Estimates for ideal, clean interfaces

{"formula": "NbGe2(0001) with a Cu6Sn5(110) overlayer", "xc": "estimated r2SCAN+rVV10", "work of separation W_sep [J/m²]": 2.33}
{"formula": "Pt(001)–Ni2Si(101) interface", "xc": "estimated r2SCAN+rVV10", "remark": "this method has passed no lab check, and failed one on pairs that react", "work of separation W_sep [J/m²]": 4.49}